Estimates for ideal, clean interfaces

Within ML-r2SCAN+rVV10, a Bi2GeO5(100) [Cmc2_1]/K2Se3(010) [Cmc2_1] junction is found to have an interface separation energy of 0.77 J/m2.
Within ML-r2SCAN+rVV10, C2/m Ta2Te3(20-1) on P4/mmm FePd(101) is found to have an interface separation energy of 1.2 J/m2.
Within ML-r2SCAN+rVV10, a SrRuO3(010) [Pnma]/Bi2MoO6(110) [Pca2_1] junction (remark: this method failed a lab check: work of separation) is found to have an interface separation energy of 1.27 J/m2.
Within ML-r2SCAN+rVV10, R-3 ZnPtF6(01-12) on P4/ncc Sr3SiO5(110) is found to have an interface separation energy of 1.31 J/m2.